HfInLiPd (F-43m, no. 216), temperature: 300 / ML-r2SCAN meta-GGA / mean lattice thermal conductivity with one isotope of each element at 300 K by the Boltzmann equation in r2SCAN 10.5 W/(m K)
CsLiAc2O4 (Cmcm) / ML-r2SCAN meta-GGA / electron effective mass 0.64 m_e
film of Na(110) on TiSi-ended Ti5Si3(0001) (Mn5Si3 structure) / ML-r2SCAN+rVV10 (remark: this method failed a lab check) / work of separation 1.14 J/m²
Br2Ca6IV6 (P-6m2, no. 187), (0001)-oriented surface / an ML model of the study of adsorption in HSE06+D4 (starting from r2SCAN's structures) / adsorption energy of O by HSE06+D4 -1.99 eV
LaPd6S4Se4Th (P2/m, no. 10), neutral lanthanum-site vacancy, μ_La at the La-rich limit / ML-r2SCAN+rVV10 / formation energy 6.90 eV
KxNa1−xTaO3 (x = 0.5)/KTaxNb1−xO3 (x = 0.75) heterojunction on BaTi0.75Ge0.25O3(001) / an ML model of a dielectric-dependent hybrid with spin–orbit coupling (remark: this method failed a lab check) / hole barrier from the first layer into the second -0.05 eV
GdH2O4Y (Pm, no. 6) / ML-r2SCAN meta-GGA (remark: without LO-TO splitting) / highest zone-center phonon 3212 cm-1
O6Sn2Ta (P2/c, no. 13), (010)-oriented surface, from the bulk band edges / ML-HSE06 hybrid DFT / ionization potential 6.04 eV
Bi2GaIO4 (P4/mmm, no. 123), (102)-oriented surface, from the bulk band edges / ML-HSE06 hybrid DFT / ionization potential 6.32 eV
amorphous germanium-silicon-tellurium (11 at.% Ge, 33 at.% Si and 56 at.% Te) / ML-r2SCAN with HSE06's shift (remark: a learned potential made the glass; this method failed a lab check) / estimated Tauc gap 1.03 eV
Be4GaSiN5 (P42/nmc) / ML-r2SCAN meta-GGA / estimated band gap 3.96 eV
B7HfTa3Ti2 (I4mm, no. 107) / ML-r2SCAN meta-GGA / mean linear thermal expansion at 300 K 5.2 ppm/K